{"formula": "Ta2C on top of CdTe(110)", "xc": "ML-r2SCAN meta-GGA", "areal energy density of the interface [J/m2]": 1.48}
{"formula": "Co2Pt7 (11-20) surface", "sg": "P-31m, trigonal", "xc": "ML-r²SCAN+rVV10", "WF [eV]": 5.29}
{"formula": "Pd(111)/rock salt-type KBr(110)", "xc": "ML-r²SCAN+rVV10", "remark": "this method failed a lab check", "work of separation (WoS) [J/m2]": 0.66}
{"formula": "Fm-3m CoSi2(110) on I4/mcm BaTe2(101)", "xc": "ML-r²SCAN+rVV10", "remark": "this method failed a lab check", "work of interfacial separation [J/m2]": 1.38}
{"formula": "Rb2CuClF3", "sg": "Cmce, orthorhombic", "xc": "ML-HSE06 hybrid DFT", "estimated E_gap [eV]": 4.08}
{"formula": "Ti7GaCN7", "sg": "C2/m, monoclinic", "xc": "ML-DFT (PBEsol)", "electrical resistivity at 300 K [micro-ohm cm]": 32.2}
{"formula": "Pt8GaAl2", "sg": "Immm, orthorhombic", "xc": "ML-r2SCAN meta-GGA", "formation energy per atom [eV/atom]": -0.63}
{"formula": "TbHg(100) (Pm-3m) on top of In4Se3(010) (Pnnm)", "xc": "ML-r²SCAN+rVV10 with HSE06 band edges", "remark": "this method failed a lab check; 4f levels left out", "electron barrier height [eV]": -0.02}
{"formula": "Cu2GaInS4", "sg": "I-4", "xc": "ML-r²SCAN+rVV10", "average lattice thermal conductivity κ_L at room temperature without isotope scattering (Boltzmann transport equation, r2SCAN) [W/m·K]": 8.1}
{"formula": "Y11Al20WO48 (100) surface", "sg": "F222, orthorhombic", "xc": "ML-r2SCAN meta-GGA", "surface energy γ [J/m2]": 1.71}
{"formula": "Cu2Al3 (110) surface", "sg": "I4/mmm, tetragonal", "xc": "ML-r2SCAN meta-GGA", "surface energy γ [J/m2]": 1.01}
{"formula": "CdPt on amorphous HfO2", "xc": "ML-r2SCAN meta-GGA", "remark": "a learned potential made the glass; this method failed a lab check", "effective metal work function [eV]": 4.26}
{"formula": "Zr2B", "sg": "I41/amd, tetragonal", "xc": "ML-r2SCAN meta-GGA", "modulus of rigidity [GPa]": 70}
{"formula": "LaHf3 (10-12) surface", "sg": "P63/mmc, hexagonal", "xc": "ML-r2SCAN meta-GGA", "WF [eV]": 3.16}
{"formula": "LaCl3", "sg": "Cmcm", "case": "(001) surface, from the bulk band edges", "xc": "ML-HSE06 hybrid DFT", "ionization potential [eV]": 8.58}
{"formula": "RbCoRhS3", "sg": "P422", "case": "(110) surface", "xc": "ML-r²SCAN+rVV10", "surface energy γ [J/m2]": 0.51}
{"formula": "Sr2TaN3", "sg": "C2/c, monoclinic", "case": "manganese substituting for tantalum (Mn_Ta)", "xc": "ML-r²SCAN with HSE06 band edges", "remark": "further charges may be stable", "(0/−) level relative to the valence band maximum [eV]": 2.03}
{"formula": "RuAl(110) on Mo2N(100) (anti-anatase structure)", "xc": "ML-r²SCAN+rVV10", "remark": "this method failed a lab check", "work of separation (WoS) [J/m2]": 3.88}
{"formula": "NbRhSb", "sg": "F-43m", "xc": "ML-DFT (PBEsol)", "electrical resistivity at 300 K [micro-ohm cm]": 128}
{"formula": "CaFe3CuAg3Au", "sg": "I4/mmm", "case": "(213) surface", "xc": "ML-r2SCAN meta-GGA", "surface energy γ [J/m2]": 1.20}
{"formula": "Zr4ScZn3", "sg": "P4/mmm", "xc": "ML-r2SCAN meta-GGA", "plasma frequency [eV]": 2.42}
{"formula": "CaTa on amorphous ZrO2 with 2 O/nm² between them", "xc": "ML-r2SCAN meta-GGA", "remark": "a learned potential made the glass; this method failed a lab check", "effective metal work function [eV]": 3.51}
{"formula": "Hg4InGa7O16", "sg": "R-3m", "case": "neutral Ga vacancy, Ga-rich", "xc": "ML-r²SCAN+rVV10", "formation enthalpy [eV]": 8.73}
{"formula": "2L-TaRuTe4", "xc": "ML-r²SCAN+rVV10", "remark": "this method failed a lab check", "interlayer separation energy [J/m2]": 0.365}
{"formula": "Pd(111)/β-NaFeO2-type LiGaO2(010)", "xc": "ML-r²SCAN+rVV10 with HSE06 band edges", "electron barrier height [eV]": 2.15}
{"formula": "Bi(0001)/orthorhombic perovskite-type CaTiO3(001)", "xc": "ML-r²SCAN+rVV10", "remark": "this method failed a lab check", "work of separation (WoS) [J/m2]": 0.35}
{"formula": "glassy 32.5Al2O3–38.4SnO2–29.1ZnO (mol%)", "xc": "ML-r²SCAN+rVV10", "remark": "a learned potential made the glass", "density [g/cm³]": 4.88}
{"formula": "SnVO2", "sg": "P-1, triclinic", "xc": "ML-r²SCAN+U+rVV10", "formation energy per atom [eV/atom]": -1.88}
{"formula": "1L MoTe2 supported on Pd(110)", "xc": "ML-r²SCAN+rVV10 with HSE06 band edges", "remark": "this method failed a lab check", "electron barrier height [eV]": 0.85}
{"formula": "RbAl3Te6Au4", "sg": "P-1, triclinic", "xc": "ML-r2SCAN meta-GGA", "average lattice thermal conductivity κ_L at room temperature without isotope scattering (Boltzmann transport equation, r2SCAN) [W/m·K]": 0.32}
{"formula": "Pt3In on top of Ga2AsP(110)", "xc": "ML-r2SCAN meta-GGA", "areal energy density of the interface [J/m2]": 0.15}
{"formula": "Pnna BiTaO4(100) on Pna21 MgSiN2(120), fit 2", "xc": "ML-r²SCAN+rVV10 with HSE06 band edges", "ΔE_v (BiTaO4 relative to MgSiN2) [eV]": -1.01}